These calculated values have been blurred a little, so none is exact

The La_Hf-V_O complex in HfO2 (Pca21) was studied in approximate HSE06, where its binding energy (positive if they attract) (between neutral defects) equals 4.73 eV.
Within approximate HSE06, the B_Si-Ge_Si pair in 4H-SiC (P63mc) is found to have a binding energy when E_F lies at the conduction band's bottom of 0.09 eV.
Within approximate HSE06, the Ge_Al-Zn_Al pair in alpha-Al2O3 (R-3c) is found to have a binding energy with pair and constituents neutral of 5.61 eV.
Within approximate HSE06, Te on Si's site next to Zn on Si's site in diamond cubic Si is found to have a pair binding energy (Te_Si(+2) + Zn_Si(-1) → Te_Si–Zn_Si(+1)) of 1.36 eV.
A complex of F occupying one N site and Al on the Ga sublattice at nearest-neighbour separation in wurtzite GaN was studied in approximate HSE06, where its binding energy (positive if they attract) (Al_Ga(0) + F_N(+2) → Al_Ga–F_N(+2)) equals 0.2 eV.
Within approximate HSE06, the nearest-neighbour configuration of the Cl_O substitutional defect and a single Al atom replacing Ga in β-Ga2O3 (C2/m) is found to have a binding energy associated with Al_Ga(0) + Cl_O(+1) → Al_Ga–Cl_O(+1) of -0.36 eV.
A nearest-neighbor pair of the beryllium vacancy and boron replacing a beryllium atom in bromellite (BeO) was studied in approximate HSE06 (remark: some electrons of B_Be–v_Be(-5) may be the host's own; B_Be–v_Be(-5) may not be converged; B_Be(-4) can rearrange into a lower defect; B_Be(-4) may not be converged), where its binding energy with the Fermi level at the conduction band's bottom equals -2.73 eV.
A nearest-neighbor pair of arsenic in place of one gallium atom and arsenic on the gallium site in zinc-blende GaAs was studied in approximate HSE06 (remark: the host may rearrange around As_Ga–As_Ga(0)), where its binding energy (positive if they attract) (As_Ga(0) + As_Ga(0) → As_Ga–As_Ga(0)) equals 0.87 eV.